Estimates, from a fitted model

For each compound: ML-estimated fundamental gap [eV]; ML-estimated bulk modulus [GPa]
Sn0.97Cr0.03O2 (P42/mnm) 3.68 213
Li₀.₉₄Tb₀.₀₆MgSb (lithium terbium magnesium antimonide) 1.02 37.7
Cs0.94Rb0.06SnI3 1.31 14.4
Ca₂BiHO₄ 3.35 53
Cd₀.₂₁Ca₀.₇₉O (cadmium calcium oxide) 4.49 119
Na₄P₂S₇ 3.24 20.6
Sr₃AsN 1.21 55
GdOI (P4/nmm) 4.52 37.8
LaIrNO₆ 1.81 94
CuIn₀.₅Al₀.₅Se₂ (copper indium aluminum selenide) 1.65 63
Pb₀.₆₁Ge₀.₃₉Se 0.59 42.2
La₂CuNiO₆ (lanthanum copper nickel oxide) 0.48 154
CuInS₁.₄₂Se₀.₅₈ 1.32 64
La₅GaP₂Se₁₀Br₁₀ 2.24 28.3
Na₃Hf₂P₅S₁₈ 2.64 19.7
FeAg2O2 1.11 115
La₂Sn₂Se₇ (lanthanum tin selenide) 0.90 52
GeS₀.₅₉Se₀.₄₁ 1.39 38.8
Ba₃SnBi₂Te₈ (barium tin bismuth telluride) 0.36 31.0
Rb₃.₈Cs₀.₂GeO₄ 4.07 35.1
CsGdV₄O₁₂ (cesium gadolinium vanadium oxide) 2.56 54
Gd₄AlSbS₉ 2.32 64
Cs₀.₉₄Rb₀.₀₆Lu₇Se₁₁ (cesium rubidium lutetium selenide) (Cmce, orthorhombic) 1.65 45.4
Li₃ClO (Pm3̄m, cubic) 6.84 57